Surrogate-model predictions

orthorhombic Nb5B6 (010)/α-Co2Si (100) interface / surrogate r2SCAN+rVV10 / ideal work of separation 5.97 J/m^2
F-43m GaN(110) on F-43m ZnSe(110) / surrogate r2SCAN+rVV10 / ideal work of separation 0.88 J/m^2
monoclinic TiS3 (001)/orthorhombic Sr2Ta2O7 (010) interface / surrogate r2SCAN+rVV10 / ideal work of separation 0.3 J/m^2
RuB2 (110) (ruthenium diboride type) with a La (111) overlayer / surrogate r2SCAN+rVV10 (remark: this method has passed no lab check, and failed one on pairs that react) / ideal work of separation 3.06 J/m^2